{"formula": "B6MoO12", "sg": "R-3, #148", "xc": "ML-r2SCAN, quasi-harmonic to first order", "mean linear thermal expansion at 300 K by r2SCAN [10⁻⁶/K]": 14.1}